Zn15S4Se11 (space group P21), (401) surface by ML-r2SCAN meta-GGA -> E$_{surf}$ 0.40 J m-2
magnesium dibromide (space group Fd$\bar{3}$m), (111) slab by ML-r2SCAN meta-GGA -> E$_{surf}$ 0.21 J m-2
praseodymium stannate pyrochlore by ML-r2SCAN meta-GGA -> static ε$_r$ 16.2
CaSrCu$_4$ (space group Immm) by ML-r2SCAN meta-GGA -> estimated bandgap 0.00 eV